Estimated by a model fitted to DFT

R-3m LiCoO2(10-14) on Fm-3m NaCl(100) | ML-r2SCAN+rVV10 | ideal work of separation (W$_{sep}$) 0.4 J/m²
I4/mcm Nb5Si3(110) on R-3c Al2O3(01-12) | ML-r2SCAN+rVV10 (remark: this method failed a lab check: work of separation) | ideal work of separation (W$_{sep}$) 2.3 J/m²
hexagonal Ti(0001)/monoclinic Pt$_{5}$Se$_{4}$(001) interface | ML-r2SCAN+rVV10 | ideal work of separation (W$_{sep}$) 3.5 J/m²
cubic MgAu(100)/orthorhombic Ni$_{2}$Si(001) interface | ML-r2SCAN+rVV10 | ideal work of separation (W$_{sep}$) 2.6 J/m²
tetragonal Nb$_{5}$Te$_{4}$(110)/hexagonal Ru(10$\bar{1}$0) interface | ML-r2SCAN+rVV10 | ideal work of separation (W$_{sep}$) 2.5 J/m²
cubic TiRe(100)/orthorhombic CaAg(001) interface | ML-r2SCAN+rVV10 | ideal work of separation (W$_{sep}$) 2.7 J/m²
cubic V$_{3}$Si(110)/cubic MgAl$_{2}$O$_{4}$(110) interface | ML-r2SCAN+rVV10 (remark: this method failed a lab check: work of separation) | ideal work of separation (W$_{sep}$) 2.1 J/m²
cubic Pt(111)/tetragonal TiAl(110) interface | ML-r2SCAN+rVV10 | ideal work of separation (W$_{sep}$) 5.2 J/m²